Approximate values: calculated results with some random noise added.

At the approximate r2SCAN+rVV10 level, the work of separation for P63/mmc Ti2AlC(0001) on Im-3m Cs(110) is about 1.0 J/m².
Approximate r2SCAN+rVV10 with HSE06 band edges | BAs (111)B [F$\bar{4}$3m] covered by PtS$_2$ (0001) [P$\bar{3}$m1] | conduction offset (film less substrate) | -1.20 eV
Applied to Ta on W's site next to a vacancy of Se in 2H-WSe2 (P63/mmc), approximate DFT-HSE06 gives the binding energy (positive if they attract) (Fermi level at the conduction band's bottom) as -0.16 eV.
Property: partition energy (inside AlN less inside GaN); system: the chlorine interstitial at the interface between AlN and the GaN(0001) substrate (2.85×10¹⁴/cm²); approximate DFT-HSE06 value: 0.14 eV.
If you need the free energy of segregation to grain boundaries for Mo in Au at 900 K, approximate DFT-r2SCAN gives -0.12 eV.
For a system consisting of B$_6$O (01$\bar{1}$2) [R$\bar{3}$m] covered by AlGa$_3$N$_4$ (010) [Cm] [wurtzite (11-20)], the approximate r2SCAN+rVV10 with HSE06 band edges conduction offset (film less substrate) is 0.16 eV.
Using approximate DFT-r2SCAN, we find that the segregation energy (from the interior of Si0.5Ge0.5) for an interfacial B_Ge or B_Si defect in the Si$_{0.5}$Ge$_{0.5}$/Si(001) heterostructure (0.84×10¹⁴/cm²) (remark: the alloy is an ordered stand-in) is -0.02 eV.
The approximate DFT-r2SCAN number for the vacancy formation energy of diffusion of Ti-site Ni via Ti vacancies in hcp titanium (P6$_3$/mmc, #194) is 1.90 eV.
Result for the Ge/Si$_{0.25}$Ge$_{0.75}$(001) heterojunction with Cu incorporated interstitially at the interface (1.59×10¹⁴/cm²) (remark: another sort of site lies lower; the alloy is an ordered stand-in), approximate DFT-r2SCAN level, partition energy (inside Ge less inside Si0.25Ge0.75): about 0.2 eV.
Density functional theory with approximate DFT-HSE06 puts the transition level below conduction band (+1/-1) for the S$_{\mathrm{O}}$-Li$_{\mathrm{i}}$ associate in α-quartz silica (P3$_2$21, #154) (remark: S_O–Li_i(+1) is lower with its parts further apart; the host may rearrange around S_O–Li_i(-1)) at 1.95 eV.
For the V$_{\mathrm{O}}$-V$_{\mathrm{Sr}}$ associate in tetragonal strontium titanate (remark: sensitive to the host's soft mode; the perfect host can distort, which the reference lacks; the host may rearrange around v_O–v_Sr(+2)), approximate DFT-r2SCAN gives the transition level above valence band (+2/0) as 0.56 eV.
The approximate DFT-HSE06 value of the migration barrier (in all three dimensions) for In diffusing interstitially in wurtzite beryllium oxide (P6$_3$mc, #186, q=+1) is 2.17 eV.
According to approximate DFT-r2SCAN, the binding energy (positive if they attract) (C_As(-1) + Si_As(-1) → C_As–Si_As(-2)) for the C$_{\mathrm{As}}$-Si$_{\mathrm{As}}$ associate in cubic boron arsenide equals -0.67 eV.
For reference, the approximate DFT-HSE06 binding energy (positive if they attract) (C_N(+3) + v_Ga(+1) → C_N–v_Ga(+4)) for C on N's site next to a vacancy of Ga in wurtzite GaN (P63mc) (remark: C_N–v_Ga(+4) can rearrange into a lower defect; C_N–v_Ga can rearrange into a lower defect; the host may rearrange around C_N(+3)) is 5.97 eV.
With exchange and correlation described by approximate r2SCAN (VASP, relaxed, force limit: 0.01, k points: 4, spin orbit: False), the shift of the electron barrier for Sb substituting for Ge in plane 3 at the interface of amorphous Ti$_{0.33}$(Si,Ge)0.67 on Si$_{0.5}$Ge$_{0.5}$ (site 4, with 1 Ti, 1 Ge and 3 Si neighbors, sample 4) is about -0.4 eV.
The binding energy (positive if they attract) (Be_Ga(-1) + Ga_As(+1) → Be_Ga–Ga_As(0)) for the Be$_{\mathrm{Ga}}$-Ga$_{\mathrm{As}}$ associate in ZB gallium arsenide, according to approximate DFT-HSE06, is about 0.2 eV.
The approximate DFT-HSE06 result for the transition level below conduction band (+1/0) of the F$_{\mathrm{O}}$-La$_{\mathrm{Hf}}$ associate in HfO$_2$ (hafnium oxide) (Pca2$_1$, #29) is about 5.5 eV.
Going by approximate DFT-r2SCAN, the lowest energy found relative to the nearest pair (charge -2, 4.16 Å apart) for the N$_{\mathrm{O}}$-Sc$_{\mathrm{Hf}}$ associate in ferroelectric orthorhombic hafnium oxide should be about -0.09 eV.
